Machine-learning estimates (not calculations):

At the ML-r2SCAN level, orthorhombic CaZnPo₂ (No. 62) (300 K) shows a phonon thermal conductivity for a grain size of 100 nm of 0.5 W/m·K. At the ML-r2SCAN+U level, Sr4CoHfO8 (Cmmm) (at 300 K) shows a phonon thermal conductivity for a grain size of 100 nm of 3.2 W/m·K.